At the ML-r2SCAN meta-GGA level, Rh3Al (P63/mmc) shows a shear modulus of 72 GPa.